| formula | space group | system | functional | remark | result |
|---|---|---|---|---|---|
| film of cubic ZrMo2(110) on cubic GeTe(100) | - | - | ML-r2SCAN+rVV10 with HSE06 band edges | this method failed a lab check | electron barrier 0.37 eV |
| tetragonal AlInP2(112) [zincblende (110)]/trigonal CaMg2Sb2(0001) | - | - | ML-r2SCAN+rVV10 | this method failed a lab check | work of separation 0.79 J/m² |
| ordered Hf0.75Ti0.25O2 | P-1 | Ti antisite on the Hf site | ML-HSE06 | further charges may be stable | transition level above valence band (0/-1) 3.73 eV |
| CrScF6 | R-3 | - | ML-r2SCAN+U and HSE06 | - | electronic permittivity 2.30 |
| LiMnN2 | I-42d | neutral N vacancy, N-rich | ML-r²SCAN | - | formation energy 1.06 eV |
| tetragonal Mo5Si3(100)/rhombohedral LaAlO3(01-12) | - | - | ML-r2SCAN+rVV10 | this method failed a lab check | work of separation 1.94 J/m² |
| BiAlO3/SrTi0.75Hf0.25O3 interface (substrate: BaTiO3(001)) | - | - | an ML model of a dielectric-dependent hybrid with spin–orbit coupling | this method failed a lab check | hole barrier from the first layer into the second 0.58 eV |
| amorphous Ge6Si5As8Te81 | - | - | ML-r2SCAN+D3 | a learned potential made the glass | formation energy 0.10 eV/atom |
| Rh2PdInB | P4/mmm | - | ML-r²SCAN | - | shear modulus 79 GPa |
| F-43m CdTe(100) on Pm-3m BaSnO3(100), fit 3 | - | - | ML-r2SCAN+rVV10 with HSE06 band edges | - | valence offset (film less substrate) 2.24 eV |
| ScPdPtZn | I-4m2 | - | ML-r²SCAN | - | bulk modulus 158 GPa |
| Al0.9375Ga0.0625As0.375P0.625/AlP interface (substrate: AlAs0.5P0.5(001)) | - | - | ML-HSE06 with spin–orbit coupling | this method failed a lab check | hole barrier from the first layer into the second 0.20 eV |
| Ti3Au4Sn4 | C2/c | - | ML-r²SCAN | - | shear modulus 35.3 GPa |
| trigonal Ti3O(10-10)/rhombohedral MgPSe3(0001) | - | - | ML-r2SCAN+rVV10 | this method failed a lab check | work of separation 3.04 J/m² |
| cubic CaF2(110)/orthorhombic NiSi(011) | - | - | ML-r2SCAN+rVV10 | this method failed a lab check | work of separation 0.91 J/m² |
| Sn0.09375Ge0.90625/Si interface (substrate: Si0.25Ge0.75(001)) | - | - | ML-HSE06 with spin–orbit coupling | this method failed a lab check | hole barrier from the first layer into the second 0.87 eV |